Machine-learning estimates, not calculations

The nearest-neighbour pair of In at a site normally held by Si and Fe occupying one C site in 3C-SiC was studied in ML-predicted HSE06 (remark: shallow levels aren't counted), where its E(+1/0) − E_VBM equals 1.33 eV. Within ML-predicted HSE06, the 1NN complex of interstitial Na with a single Sr atom replacing Hf in HfZrO4 (Pc) (an ordered alloy) (remark: shallow levels aren't counted) is found to have a thermodynamic charge transition level (+1/-1) from the valence band of 1.09 eV. A nearest-neighbor pair of a Nb atom occupying a Si site and As on the N site in β-Si3N4 was studied in ML-estimated HSE06 (remark: shallow levels aren't counted), where its thermodynamic -2/-3 level above the valence band equals 5.61 eV. Within ML-HSE06, a vacancy of Zn next to interstitial Cr in zincite (ZnO) (remark: shallow levels aren't counted) is found to have a transition level for +2/+1 relative to the VBM of 0.34 eV. Within ML-HSE06, Ti on the Ga sublattice directly beside the Ag_Ga substitutional defect in ZB GaAs (remark: shallow levels aren't counted) is found to have a transition level above valence band (-1/-2) of 1.24 eV. Within ML-HSE06, Ba on Hf's site next to Mn on Hf's site in monoclinic HfO2 (remark: shallow levels aren't counted) is found to have a 0/-1 ionization level above the VBM of 1.6 eV. Within ML-estimated HSE06, Be substituting for La with the Na_i defect as its nearest neighbour in A-La2O3 (remark: shallow levels aren't counted) is found to have a position of the -1/-2 level above the VBM of 4.92 eV. C on the Y sublattice in the first coordination shell of interstitial Co in cubic Y2O3 (Ia-3) was studied in ML-predicted HSE06 (remark: shallow levels aren't counted), where its -2/-3 thermodynamic level (from VBM) equals 4.7 eV. An extra Cr atom between lattice sites and C on the Sb sublattice side by side in zinc-blende GaSb (F-43m) was studied in ML-estimated HSE06 (remark: shallow levels aren't counted), where its transition level above valence band (+1/0) equals 0.17 eV. A nearest-neighbor pair of W at a B site and Hf on the B site in h-BN (P63/mmc) was studied in estimated HSE06 (remark: shallow levels aren't counted), where its +2/+1 level, VBM-referenced equals 2.65 eV. Within surrogate HSE06, the As_O-N_i complex in α-quartz SiO2 (remark: shallow levels aren't counted) is found to have a +2/+1 level relative to the VBM of 1.81 eV. As in place of one Ge atom next to a Cu interstitial in zinc-blende SiGe (an ordered alloy) was studied in ML-estimated HSE06 (remark: shallow levels aren't counted), where its ε(+2/0) − E_V equals 0.56 eV. The Hf_Si-S_N pair in Si2N2O (Cmc21) was studied in estimated HSE06 (remark: shallow levels aren't counted), where its transition level above valence band (+1/-1) equals 4.63 eV. Within ML-estimated HSE06, a Be atom occupying a Ce site next to Mg replacing a Ce atom in ceria (CeO2) (remark: shallow levels aren't counted) is found to have a transition level for +2/+1 relative to the VBM of 0.61 eV. A nearest-neighbor pair of interstitial potassium and a chlorine atom at an interstitial site in sapphire (Al2O3) was studied in ML-HSE06 (remark: shallow levels aren't counted), where its ε(+2/+1) above the valence band maximum equals 2.88 eV. Within estimated HSE06, the 1NN complex of one Al atom in place of a host Ga atom with the Fe interstitial in wurtzite GaN (remark: shallow levels aren't counted) is found to have a +1/0 ionization level above the VBM of 2.65 eV. Ca on Al's site next to interstitial O in wurtzite AlN was studied in surrogate HSE06 (remark: shallow levels aren't counted), where its +1/0 charge-state transition energy above the VBM equals 0.65 eV. A single La atom replacing Zr as a nearest neighbour of the W-on-Zr substitution in monoclinic ZrO2 was studied in ML-predicted HSE06 (remark: shallow levels aren't counted), where its E(+2/+1) − E_VBM equals 0.44 eV. The Sc_B-V_B pair in zinc-blende BAs was studied in estimated HSE06 (remark: shallow levels aren't counted), where its transition level above valence band (0/-1) equals 0.64 eV. The 1NN complex of one C atom in an interstitial position with Be occupying one La site in rhombohedral LaAlO3 was studied in surrogate HSE06 (remark: shallow levels aren't counted), where its -1/-2 thermodynamic level (from VBM) equals 4.23 eV. Within ML-HSE06, the Sb_Ge-Ni_i complex in rutile GeO2 (remark: shallow levels aren't counted) is found to have a +3/+2 thermodynamic level (from VBM) of 1.38 eV. The Re_In-F_i pair in CuAu-I ordered InGaAs2 (P-4m2) (an ordered alloy) was studied in ML-estimated HSE06 (remark: shallow levels aren't counted), where its transition level above valence band (+1/0) equals 0.38 eV. A Na_Ca substitution next to a Ni_i interstitial in CaF2 (Fm-3m) was studied in estimated HSE06 (remark: shallow levels aren't counted), where its location of ε(0/-1) above the valence band edge equals 5.79 eV. A beryllium interstitial paired with interstitial hydrogen in rock-salt MgO was studied in ML-HSE06 (remark: shallow levels aren't counted), where its (+1/-1) level measured from the valence band maximum equals 6.3 eV. Within surrogate HSE06, an extra, interstitial manganese atom beside a Sc_Ti substitution in anatase (TiO2) (remark: shallow levels aren't counted) is found to have a 0/-1 level relative to the VBM of 3.35 eV. A single K interstitial directly beside a single In vacancy in bixbyite In2O3 was studied in surrogate HSE06 (remark: shallow levels aren't counted), where its ε(+1/-2) referenced to the valence band edge equals 1.63 eV. An interstitial H atom neighboring an interstitial vanadium atom in Si was studied in surrogate HSE06 (remark: shallow levels aren't counted), where its transition level above valence band (+1/0) equals 0.65 eV. Within surrogate HSE06, a nearest-neighbor pair of an extra, interstitial F atom and a Be_i interstitial in germanium (remark: shallow levels aren't counted) is found to have a position of the +1/-1 level above the VBM of 0.69 eV. Within ML-HSE06, P on the S site beside a F atom occupying a S site in bulk 2H-WS2 (remark: shallow levels aren't counted) is found to have a transition level above valence band (0/-1) of 1.17 eV. Interstitial F next to interstitial Na in wurtzite BeO was studied in ML-predicted HSE06 (remark: shallow levels aren't counted), where its +2/+1 charge-state transition energy above the VBM equals 0.37 eV. Within ML-predicted HSE06, a complex of a N_O substitution and substitutional N on the O sublattice in tetragonal SnO (remark: shallow levels aren't counted) is found to have a thermodynamic charge transition level (0/-1) from the valence band of 0.35 eV. Within estimated HSE06, the Re-on-W substitution immediately neighbouring Sn at a site normally held by W in bulk 2H-WSe2 (remark: shallow levels aren't counted) is found to have a 0/-1 level, VBM-referenced of 0.31 eV.